Estimates for ideal, clean interfaces

compound & functional & remark & work of separation [J/m2] \\
\hline
L12 NbRh3(110)/monoclinic ZrTe3(10-1) junction & estimated r2SCAN+rVV10 & - & 2.8 \\
hexagonal NiAs(10-10)/fcc Th(111) junction & estimated r2SCAN+rVV10 & - & 3.1 \\
cubic TmMg(100)/cubic AgBr(100) junction & estimated r2SCAN+rVV10 & this method failed a lab check: work of separation & 2.2 \\
cubic Sc4C3(100)/cubic MgTe2(100) junction & estimated r2SCAN+rVV10 & - & 2.3 \\
bcc Na(110)/cubic V3Ge(110) junction & estimated r2SCAN+rVV10 & - & 1.4 \\
tetragonal MoSi2(101)/fcc Pt(110) junction & estimated r2SCAN+rVV10 & - & 4.7 \\
TiSi2(021) (Cmcm)/rhombohedral Ca2AsI(0001) junction & estimated r2SCAN+rVV10 & this method failed a lab check: work of separation & 0.3 \\
tetragonal CoSn2(110)/rhombohedral RbTmS2(10-14) junction & estimated r2SCAN+rVV10 & this method failed a lab check: work of separation & 0.8 \\
monoclinic CoGe(001)/orthorhombic MgTi2O5(023) junction & estimated r2SCAN+rVV10 & this method failed a lab check: work of separation & 1.5 \\
trigonal Ag2F(01-11)/orthorhombic Mo2C(111) junction & estimated r2SCAN+rVV10 & - & 2.8 \\
Ag(111)/BeAl2O4(100) interface & estimated r2SCAN+rVV10 & this method failed a lab check: a work of adhesion's change between two substrates & 1.1 \\
cubic Fe4N(110)/cubic Sc3InN(100) junction & estimated r2SCAN+rVV10 & - & 2.8 \\
Fm-3m ZrC(100) on I4/mmm Gd2BiO2(103) & estimated r2SCAN+rVV10 & - & 1.6 \\
R-3m MoB2(01-12) on I4/mcm Nb5Si3(110) & estimated r2SCAN+rVV10 & - & 5 \\
orthorhombic ScSi(010)/rhombohedral GaBO3(10-11) junction & estimated r2SCAN+rVV10 & this method failed a lab check: work of separation & 1.7 \\
Rh(111)/ZnAl2O4(001) interface & estimated r2SCAN+rVV10 & this method failed a lab check: a work of adhesion's change between two substrates & 1.3 \\